# ML estimates

1. β-In0.25Ga1.75O3/β-Al0.75Ga1.25O3 on β-Al0.5In0.5GaO3(010): an ML model of a dielectric-dependent hybrid + spin-orbit coupling (remark: this method failed a lab check) band offset CBM(second layer) − CBM(first layer) 0.87 eV
2. barium titanate/SrxCa1−xHfO3 (x = 0.5) heterojunction on BaSnO3(001): an ML model of a dielectric-dependent hybrid + spin-orbit coupling (remark: this method failed a lab check) band offset CBM(second layer) − CBM(first layer) 2.58 eV
3. sodium niobate/YAlxSc1−xO3 (x = 0.5) heterojunction on LSAT(001): an ML model of a dielectric-dependent hybrid + spin-orbit coupling (remark: this method failed a lab check) band offset CBM(second layer) − CBM(first layer) 3.42 eV
4. potassium niobate/YLuO3 heterojunction on Sr0.5Pb0.5Sn0.5Ti0.5O3(001): an ML model of a dielectric-dependent hybrid + spin-orbit coupling (remark: this method failed a lab check) band offset CBM(second layer) − CBM(first layer) 3.81 eV